FeNi$_{3}$ (100) (Pm$\bar{3}$m)/InN (10$\bar{1}$0) (P6$_{3}$mc) stack / ML-r2SCAN+rVV10 (remark: this method failed a lab check) / interface separation energy: 2.87 J/m2
I-42d CuAlS2(101) on F-43m InAs(110) / ML-r2SCAN+rVV10 (remark: this method failed a lab check) / interface separation energy: 0.61 J/m2
Nb$_{2}$B$_{3}$ (010) (Cmcm)/TiO$_{2}$ (100) (P4$_{2}$/mnm) stack / ML-r2SCAN+rVV10 (remark: this method failed a lab check) / interface separation energy: 2.30 J/m2
Ru$_{2}$Si (010) (Pnma)/HfSe$_{2}$ (0001) (P$\bar{3}$m1) stack / ML-r2SCAN+rVV10 (remark: this method failed a lab check) / interface separation energy: 0.87 J/m2